Ba2 O6 Sr1 W1 [Fm-3m], at 300 K / ML-r²SCAN / lattice thermal diffusivity: 0.62 mm²/s
B2 Co1 Ga4 O10 [P21/c], at 300 K / ML-r2SCAN+U / lattice thermal diffusivity: 2.30 mm²/s
PbSb2O4 [P43212], at 300 K / ML-r²SCAN / lattice thermal diffusivity: 0.55 mm²/s
As1 Cd2 In1 S4 [I-4], at 300 K / ML-r²SCAN / lattice thermal diffusivity: 1.37 mm²/s
K2S5 [P212121], at 300 K / ML-r2SCAN+rVV10 / lattice thermal diffusivity: 0.349 mm²/s
barium uranate [Pbcm], at 300 K / ML-r²SCAN / lattice thermal diffusivity: 1.26 mm²/s
Pd2 Se4 Si1 [I4/m], at 300 K / ML-r2SCAN+rVV10 / lattice thermal diffusivity: 4.0 mm²/s
Ba2 Ga1 Nb1 O6 [Fm-3m], at 300 K / ML-r²SCAN / lattice thermal diffusivity: 2.86 mm²/s
cadmium iodate [C2/c], at 300 K / ML-r²SCAN / lattice thermal diffusivity: 0.69 mm²/s
Mg2AcSbO6 [R3], at 300 K / ML-r²SCAN / lattice thermal diffusivity: 2.06 mm²/s
Ca2 Mo1 Na2 O6 [C2/m], at 300 K / ML-r²SCAN / lattice thermal diffusivity: 1.61 mm²/s
scandium(III) sulfide [Fddd], at 300 K / ML-r2SCAN+rVV10 / lattice thermal diffusivity: 3.20 mm²/s